Estimates, from a fitted model

ML-estimated forbidden gap [eV]:
Cd2GaCuSe4, 1.37
Cu2.07Zn1.06Ge0.645Sn0.215Si0.1Se4, 1.34
Zn3Se3O10, 4.75
Mn0.22Mg0.78TiO3, 2.49
Cs2Sm2Ge3Sb4Te15, 0.61
Mg0.55Zn0.45SiN2, 4.97
Tl2CoSn3S8 (Fd-3m), 1.41
TbIO, 4.45
Sc1.2Y0.8O3, 5.87
Rb4Nb2S11, 2.29
Ge0.33Sn0.67Bi2Te4, 0.19
Al0.78Ga0.22N, 5.27
O3SnP (Cmcm), 4.03
LiCu3GeSe4 (P-43m), 1.47
Ca3Bi2S4O6, 2.19
K2BiO3, 1.60
Mg0.7Mn0.3SiN2, 4.33
LuInB2O6, 5.31
Bi1.2ClInNd0.8O4, 2.43
CsLuHgTe3, 1.71
LuPdSbO6, 1.99
Cs2NaRhF6, 3.28
CuSiS3, 2.53
monoclinic InBi2S4F (No. 12), 1.38
BaI1.92Cl0.08, 5.32
cubic AgP (No. 216), 1.08
Ga0.6In0.4Te, 0.68
CaAl4S7, 4.06
B10Se14O, 2.31
monoclinic Sb2CO6 (No. 15), 3.49
Tl2Cu2SnSe4, 1.04
CsFeAgICl4, 2.11